ML estimates for known or invented materials.

Calculations on CaZr2O5 (Pmmn) with ML-r2SCAN yield an estimated derivative of the smallest direct gap with respect to ln V of 0.4 eV.